Calculated results with some random noise added

## bixbyite In2O3, nearest-neighbor pair of nitrogen replacing an oxygen atom and a Mo_In substitution
approximate HSE06 results
remark: the host may rearrange around Mo_In–N_O(+4)
fixed-charge binding energy (q = +4): -0.3 eV

## orthorhombic Si2N2O, B_Si-P_Si complex
approximate HSE06 results
fixed-charge binding energy (q = 0): 1 eV

## zinc-blende GaAs, one S atom in place of a host As atom and one Be atom in place of a host Ga atom on neighbouring sites
approximate HSE06 results
binding energy (Fermi level at the conduction band's bottom): 0.42 eV

## monoclinic HfO2, Mg on Hf's site next to a vacancy of O
approximate HSE06 results
E_B (neutral): 6.81 eV

## beta-Ga2O3 (C2/m), Al_Ga-In_Ga pair
approximate HSE06 results
binding energy of the complex formed via Al_Ga(0) + In_Ga(0) → Al_Ga–In_Ga(0): -0.2 eV

## 2H-MoS2, complex of chlorine in place of one sulfur atom and a V_S vacancy
approximate HSE06 results
remark: Cl_S–v_S(+1) has its parts in two layers
binding energy associated with Cl_S(+1) + v_S(0) → Cl_S–v_S(+1): -0.38 eV

## InGaZnO4 (P2/m), Sn on Ga's site next to interstitial H, an ordered alloy
approximate HSE06 results
complex binding energy, Sn_Ga(+1) + H_i(+1) + 2 e⁻ → Sn_Ga–H_i(0): -0.28 eV

## silicon, bismuth at a silicon site paired with nitrogen substituting for silicon
approximate HSE06 results
fixed-charge binding energy (q = 0): 1.76 eV

## 4H-SiC (P63mc), O_C-Ti_Si complex
approximate HSE06 results
binding energy associated with O_C(+1) + Ti_Si(0) → O_C–Ti_Si(+1): 1.8 eV

## alpha-Al2O3 (R-3c), Al monovacancy and Ca occupying one Al site side by side
approximate HSE06 results
remark: Ca_Al–v_Al(+1) can rearrange into a lower defect; a lower state of Ca_Al–v_Al(+1) may be missing; Ca_Al–v_Al can rearrange into a lower defect; the host may rearrange around v_Al(+1); v_Al can rearrange into a lower defect
binding energy of the +1 complex: 1.25 eV

## wurtzite GaN, complex of a Si_Ga substitution and a V_N vacancy
approximate HSE06 results
energy gain upon Si_Ga(+1) + v_N(-1) → Si_Ga–v_N(0): -0.16 eV

## germanium, Al on Ge's site next to Ga on Ge's site
approximate HSE06 results
remark: Al_Ge–Ga_Ge(0) may not be converged
binding energy (positive if they attract) (between neutral defects): -0.38 eV